Predictions of a model fitted to DFT for materials that may not exist (not simulated directly):

We ran ML-r2SCAN with HSE06 band edges on ZrCo on 3C-SiC(001) (remark: this method failed a lab check) and found that its Schottky barrier Φn is 0.41 eV.
We ran ML-r2SCAN with HSE06 band edges on the Ni₂In/BeTe(001) interface (remark: this method failed a lab check) and found that its Schottky barrier Φn is 1.83 eV.
When the LaH₂/4H-SiC(0001̄) interface is calculated with ML-r2SCAN with HSE06 band edges (remark: this method failed a lab check), the Schottky barrier Φn is 2.16 eV.
When LaC2 on Si(001) is calculated with ML-r2SCAN with HSE06 band edges (remark: this method failed a lab check), the Schottky barrier Φn is 0.23 eV.
When the La₂Sb/Si(110) interface, with Ti segregated at the interface is calculated with ML-r2SCAN with HSE06 band edges (remark: this method failed a lab check), the Schottky barrier Φn is 0.34 eV.
When the Pt₃Zn/InGaP₂(001) interface is calculated with ML-r2SCAN with HSE06 band edges (remark: this method failed a lab check), the Schottky barrier Φn is 0.87 eV.
We ran ML-r2SCAN with HSE06 band edges on the Pt₃Pb/Si(110) interface (remark: this method failed a lab check) and found that its Schottky barrier Φn is 0.65 eV.
When the Zr₂Cu/GaSb(001) interface is calculated with ML-r2SCAN with HSE06 band edges (remark: this method failed a lab check), the Schottky barrier Φn is 0.29 eV.
We ran ML-r2SCAN with HSE06 band edges on the Tl/c-BN(001) interface (remark: this method failed a lab check) and found that its Schottky barrier Φn is 2.99 eV.
When the ScNi₂Ga/In₂AsP(001) interface is calculated with ML-r2SCAN with HSE06 band edges (remark: this method failed a lab check), the Schottky barrier Φn is -0.30 eV.
We ran ML-r2SCAN with HSE06 band edges on the PdSn₄/GaN(101̄0) interface (remark: this method failed a lab check) and found that its Schottky barrier Φn is 1.06 eV.
When AuSn on BeTe(110) is calculated with ML-r2SCAN with HSE06 band edges (remark: this method failed a lab check), the Schottky barrier Φn is 1.79 eV.
We ran ML-r2SCAN with HSE06 band edges on the Ta₃Au/β-Ga₂O₃(100) interface (remark: this method failed a lab check) and found that its Schottky barrier Φn is 0.22 eV.
We ran ML-r2SCAN with HSE06 band edges on the RhGa/GaN(101̄0) interface (remark: this method failed a lab check) and found that its Schottky barrier Φn is 1.16 eV.
When the Hf₂Au/ZnO(101̄0) interface is calculated with ML-r2SCAN with HSE06 band edges (remark: this method failed a lab check), the Schottky barrier Φn is -0.30 eV.
We ran ML-r2SCAN with HSE06 band edges on the RhBi/AlGaAs₂(001) interface (remark: this method failed a lab check) and found that its Schottky barrier Φn is 1.04 eV.
When Zr on SiGe(001) is calculated with ML-r2SCAN with HSE06 band edges (remark: this method failed a lab check), the Schottky barrier Φn is 0.40 eV.
We ran ML-r2SCAN with HSE06 band edges on the PtSn₂/AlN(0001) interface (remark: this method failed a lab check) and found that its Schottky barrier Φn is 2.57 eV.
When the ZrZn₂/AlGaSb₂(110) interface is calculated with ML-r2SCAN with HSE06 band edges (remark: this method failed a lab check), the Schottky barrier Φn is 0.37 eV.
We ran ML-r2SCAN with HSE06 band edges on WGe2 on ZnO(10-10) (remark: this method failed a lab check) and found that its Schottky barrier Φn is -0.05 eV.
We ran ML-r2SCAN with HSE06 band edges on PtIn2 on ZnO(000-1) (remark: this method failed a lab check) and found that its Schottky barrier Φn is 0.52 eV.
We ran ML-r2SCAN with HSE06 band edges on CaAg on ZnO(000-1) (remark: this method failed a lab check) and found that its Schottky barrier Φn is -0.07 eV.
When the VSi₂/GaN(0001̄) interface is calculated with ML-r2SCAN with HSE06 band edges (remark: this method failed a lab check), the Schottky barrier Φn is 0.10 eV.
When ScCo2 on Si(001) is calculated with ML-r2SCAN with HSE06 band edges (remark: this method failed a lab check), the Schottky barrier Φn is 0.33 eV.